- Sc₃Rh₂Zn in P4/mmm, #123: ML-r2SCAN plasma frequency 4.3 eV
- GeRu₃O₈ in Immm, #71: ML-r2SCAN plasma frequency 1.7 eV
- BaAu₆Ga in R-3m, #166: ML-r2SCAN plasma frequency 4.3 eV
- Y₇GeTe₅ in Cmcm, #63: ML-r2SCAN plasma frequency 2.1 eV
- Ga₆NbNa₅ in Cmmm, #65: ML-r2SCAN plasma frequency 3.3 eV
- La₂SnSb in Cmcm, #63: ML-r2SCAN plasma frequency 2.1 eV
- Ca₂Mg₂Zn in I4/mmm, #139: ML-r2SCAN plasma frequency 5.5 eV
- Sc₄Zn₈InB in R-3m, #166: ML-r2SCAN plasma frequency 3.1 eV